A fitted model's guesses for materials that may not exist

monoclinic Mg<sub>2</sub>(O<sub>2</sub>)F<sub>4</sub> [Cm, No. 8] was studied in ML-r²SCAN+rVV10, where its average electron effective mass equals 6.0 mₑ. Within ML-r²SCAN+rVV10, orthorhombic K<sub>2</sub>AgInAs<sub>2</sub> [Ibam, No. 72] is found to have an average electron effective mass of 0.114 mₑ. Within ML-r²SCAN, tetragonal La<sub>2</sub>OsO<sub>6</sub> [I-4, No. 82] is found to have an average electron effective mass of 6.8 mₑ. hexagonal K<sub>6</sub>PbSe<sub>4</sub> [P6<sub>3</sub>mc, No. 186] was studied in ML-r²SCAN, where its average electron effective mass equals 1.03 mₑ. Ca3SeS2 [Immm] was studied in ML-r²SCAN+rVV10, where its average electron effective mass equals 0.41 mₑ. C8H16F4O2Si [P-1] was studied in ML-r²SCAN+rVV10, where its average electron effective mass equals 4.3 mₑ. tetragonal AgZnAlTe<sub>3</sub> [I-42d, No. 122] (carriers: electrons) was studied in ML-HSE06 with spin-orbit coupling where it matters, over all directions, where its average electron effective mass equals 0.148 mₑ. KPdCl4 [P-31m] was studied in ML-r²SCAN+rVV10, where its average electron effective mass equals 2.53 mₑ. Na2CO3 [C2/c] was studied in ML-r²SCAN, where its average electron effective mass equals 0.62 mₑ. TlSeS [P21/m] was studied in ML-r²SCAN+rVV10, where its average electron effective mass equals 0.32 mₑ. Within ML-r²SCAN, orthorhombic AuGaSiO<sub>5</sub> [Pnma, No. 62] is found to have an average electron effective mass of 2.43 mₑ. Within ML-r²SCAN+U, tetragonal ordered Sr<sub>0.5</sub>Ca<sub>0.5</sub>CuO<sub>2</sub> [P4/mmm, No. 123] is found to have an average electron effective mass of 0.87 mₑ. triclinic SrCa<sub>2</sub>MgF<sub>8</sub> [P-1, No. 2] was studied in ML-r²SCAN, where its average electron effective mass equals 0.58 mₑ. Within ML-r²SCAN, Rb3CuSn2Ge2Se3O8 [P1] is found to have an average electron effective mass of 3.6 mₑ. Within ML-r²SCAN+U, orthorhombic TlMoReO<sub>7</sub> [Cmc2<sub>1</sub>, No. 36] is found to have an average electron effective mass of 3.3 mₑ. Within ML-r²SCAN+U, BeMnO(VO4) [Pnma] is found to have an average electron effective mass of 3.8 mₑ.